Estimates from a network trained on simulations for possibly hypothetical materials (not simulated directly):

With ML-r2SCAN+rVV10, we obtain for Zn3Hg2Te5(021) surface [Cmc21] an ionization potential of 5.31 eV.
Calculations on SnGeC2 [I-42d] (T = 300 K) with ML-r2SCAN meta-GGA yield an isotopically pure lattice thermal conductivity of 114 W/(m K).
Calculations on a-Ge0.55Ba0.45O1.55 with ML-r2SCAN+rVV10 (remark: a learned potential made the glass) yield a formation energy of -2.40 eV/atom.
Calculations on ML α-In2Se3 (tetrahedral In down) supported on Sc (10-10) with ML-r2SCAN+rVV10 with HSE06 band edges (remark: this method failed a lab check) yield an electron barrier of 0.40 eV.
With ML-r2SCAN+rVV10 with HSE06 band edges, we obtain for tetragonal InGaSb2 (001) [zincblende (100)] covered by tetragonal MoSi2 (101) (remark: this method failed a lab check) an electron barrier of 0.02 eV.
With ML-r2SCAN+rVV10 with HSE06 band edges, we obtain for monolayer PtS2 on TiC(100) (remark: this method failed a lab check) an electron barrier of 0.72 eV.
With ML-HSEsol, we obtain for Mg3Li2H8 [P-1] a formation energy of -0.26 eV/atom.
Calculations on N on S's site in Ac2Si2S7 [P21/c] with ML-HSE06 hybrid DFT (remark: further charges may be stable) yield a transition level above valence band (0/-1) of 0.77 eV.
Calculations on V3Nb6Sc8Te16Se2 [P-1] with ML-r2SCAN+rVV10 yield a plasma frequency of 0.96 eV.
Calculations on Pd8Zn4Mg4Pr3La [P4/mmm] with ML-r2SCAN meta-GGA yield a formation energy of -0.67 eV/atom.
With ML-r2SCAN+rVV10, we obtain for PaUTi [P6/mmm] a predicted band gap of 0.00 eV.
Calculations on Rh3Te2 [Ibam] with ML-r2SCAN meta-GGA yield a predicted band gap of 0.00 eV.
With ML-r2SCAN with HSE06 band edges, we obtain for Ru substituting for S (Ru(S)) in SrS3 [P-421m] (remark: further charges may be stable) a transition level above valence band (0/-1) of 1.72 eV.
Calculations on a-S0.45Mo0.29Hf0.26 with ML-r2SCAN meta-GGA (remark: a learned potential made the glass) yield a static dielectric constant of 18.4.
Calculations on Ho vacancy migration in Ho2Si2O7 [Fd-3m] (ion charge: 3, path: the easiest) with ML-HSE06 on a learned potential's paths yield a migration barrier of 2.95 eV.
With ML-r2SCAN meta-GGA, we obtain for Al4AuN5(100) surface [I-4m2] an ionization potential of 5.22 eV.
Calculations on the ScB12–InAlP2 (001) interface with ML-r2SCAN meta-GGA yield an interface energy of 1.29 J/m².
Calculations on In0.75Al0.25As0.8125P0.1875/In0.25Ga0.75As0.875Sb0.125 on In0.75Al0.25As(001) with ML-HSE06+SOC (remark: this method failed a lab check) yield a hole barrier from the first layer into the second of -0.43 eV.
With ML-r2SCAN+rVV10, we obtain for BiCa2AgSSe3 [Pmmm] a predicted band gap of 0.50 eV.
With ML-r2SCAN meta-GGA, we obtain for SrY4Sn10RhAu6 [P-1] a bulk modulus of 78 GPa.
Calculations on amorphous aluminum silicon yttrium oxynitride (Si/(Al+Si+Y) = 0.35, Y/(Al+Si+Y) = 0.14, N/(N+O) = 0.2) with ML-HSE06 hybrid DFT (remark: a learned potential made the glass) yield a predicted gap with tail states of 4.53 eV.
Calculations on Sr-ended orthorhombic perovskite-structured SrZrO3 (101) covered by Cu (111) with ML-r2SCAN+rVV10 with HSE06 band edges yield an electron barrier of 1.99 eV.
Calculations on Pt7OsTi3Mg14Ca7 [Cmcm] with ML-r2SCAN meta-GGA (remark: without LO-TO splitting) yield a highest zone-center phonon of 329 cm-1.
Calculations on CaMnAsO6 [P312] with ML-r2SCAN+U yield a predicted band gap of 0.00 eV.